Surrogate-model predictions

{"compound": "α-Al2O3", "system": "nearest-neighbor pair of interstitial K and Zr on the Al site", "method": "ML-predicted HSE06", "binding energy (Fermi level at the conduction band's bottom) [eV]": 1.33}
{"compound": "cubic BN", "system": "germanium at a boron site next to a beryllium atom at an interstitial site", "method": "ML-predicted HSE06", "remark": "shallow levels aren't counted", "0/-1 charge-state transition energy above the VBM [eV]": 5.34}
{"compound": "AlN", "space_group": "P63mc", "system": "Cd(i) in charge state +2, wurtzite", "method": "ML-estimated r2SCAN", "kinetic barrier to long-range diffusion [eV]": 1.16}
{"compound": "Si", "system": "vanadium interstitial defect neighboring S on a lattice site", "method": "ML-predicted HSE06 hybrid DFT", "remark": "shallow levels aren't counted", "(1+/0) donor level above the valence band [eV]": 0.92}
{"compound": "monoclinic ZrO2", "space_group": "P21/c", "system": "interstitial Be atom as a nearest neighbour of one Li atom in place of a host Zr atom", "method": "ML-estimated HSE06", "binding energy (attraction positive) for Li_Zr(-3) + Be_i(+2) → Li_Zr–Be_i(-1) [eV]": 2.6}
{"compound": "HfZrO4", "space_group": "Pc", "system": "nearest-neighbour configuration of Cu at a site normally held by Zr and the Ga-on-Hf substitution, an ordered alloy", "method": "ML-HSE06", "binding energy for Cu_Zr(-1) + Ga_Hf(-1) → Cu_Zr–Ga_Hf(-2) [eV]": 0.36}
{"compound": "Si2N2O", "space_group": "Cmc21", "system": "P on Si's site next to interstitial vanadium (V, which isn't a vacancy)", "method": "ML-predicted HSE06", "E_b for (P(Si)–vanadium(i))²⁻ from P(Si)⁻ + vanadium(i)⁻ (positive means attraction) [eV]": 2.21}
{"compound": "TiO2", "space_group": "I41/amd", "system": "interstitial As atom carrying total charge -1, anatase", "method": "ML-r2SCAN", "hopping barrier for long-range diffusion [eV]": 1.12}
{"compound": "hafnon (HfSiO4)", "system": "K_i-Ni_i pair", "method": "ML-HSE06", "remark": "shallow levels aren't counted", "transition level above valence band (+4/+3) [eV]": 0.34}
{"compound": "beta-Si3N4", "system": "nearest-neighbor pair of rhenium substituting for silicon and barium at a silicon site", "method": "ML-predicted HSE06", "binding energy (positive if they attract) (Fermi level at the valence band's top) [eV]": 0.02}
{"compound": "wurtzite ZnO", "space_group": "P63mc", "system": "nearest-neighbour configuration of an interstitial Cr atom and a single Cu interstitial", "method": "ML-HSE06", "remark": "shallow levels aren't counted", "(+2/+1) level measured from the valence band maximum [eV]": 1.82}
{"compound": "AlAs", "space_group": "F-43m", "system": "N_As–V_As pair carrying total charge +1, zinc-blende", "method": "surrogate HSE06", "migration barrier [eV]": 2.74}
{"compound": "cubic CdTe", "system": "Br_Te-Li_i complex", "method": "ML-estimated HSE06", "remark": "shallow levels aren't counted", "transition level below conduction band (+2/0) [eV]": 0.1}
{"compound": "monoclinic HfO2", "space_group": "P21/c", "system": "Lu on Hf's site next to Mo on Hf's site", "method": "estimated HSE06", "fixed-charge binding energy (q = -1) [eV]": 0.06}
{"compound": "4H-SiC", "space_group": "#186", "system": "interstitial vanadium complexed with tin incorporated on the silicon sublattice", "method": "ML-hybrid DFT (HSE06)", "remark": "shallow levels aren't counted", "ε(-1/0) − Ev [eV]": 3.02}
{"compound": "hexagonal La2O3", "space_group": "P-3m1", "system": "Te_O-O_i complex", "method": "surrogate HSE06", "neutral complex dissociation energy [eV]": 1.27}